- NbO3 in P-1, O vacancy: ML-HSE06 (remark: further charges may be stable) donor level (+1/0) above E_v 2.18 eV
- melt-quenched amorphous SiMgBON (29.3 at.% Si, 5 at.% Mg, 1.4 at.% B, 61 at.% O and 3.2 at.% N): ML-r2SCAN with HSE06's shift (remark: a learned potential made the glass; this method failed a lab check) estimated band gap energy by the Tauc method 6.58 eV
- Cu in Fm3̄m, isolated Si solute atom: ML-r²SCAN solution energy referenced to the solute's elemental chemical potential -0.22 eV
- Hf₂SnPdBi₂ in I4̄2d: ML-r²SCAN total (electronic + ionic) dielectric constant 26.9
- HoY₃Se in Pbcm: ML-r²SCAN ΔH_f -0.75 eV per atom
- cubic AgCl(110)/monoclinic LaTaO₄(100): ML-r2SCAN+rVV10 with HSE06 band edges VBO (AgCl − LaTaO₄) 1.57 eV
- MgHg₃As₁₆ in P1̄: ML-r²SCAN direction-averaged phonon thermal conductivity of the isotopically pure crystal at 300 K from the Boltzmann transport equation with r2SCAN 0.52 W/(m K)
- ErNiB₄ in R3m: ML-r²SCAN bulk modulus K 202 GPa
- Ir(111) on MgWO4(−111) (wolframite structure): ML-r2SCAN+rVV10 with HSE06 band edges barrier height Φ_Bn 1.30 eV
- Ca₃Co₄Ga₂ in C2/m: ML-r²SCAN estimated electronic band gap 0.00 eV
- ErSbO₄ (001) in P2₁2₁2: ML-r²SCAN (remark: 4f levels left out) IP 6.93 eV
- Cs₂SrCaAs₂ in P4̄m2: ML-r2SCAN+rVV10 hole effective mass m_h* 2.49 m_e
- BaNa₂Dy₂Mg in Cmmm: ML-r²SCAN ΔH_f 0.06 eV per atom
- ReGe in P2₁3: ML-r²SCAN direction-averaged coefficient of linear thermal expansion (CLTE) at 300 K 7.4 ppm/°C
- Sn3GeSe4 in P2/c, (10-1) surface: ML-r²SCAN surface energy γ 0.16 J/m^2
- Ca₂Zn₄GaSi₃ in P4̄m2: ML-r²SCAN G 40.9 GPa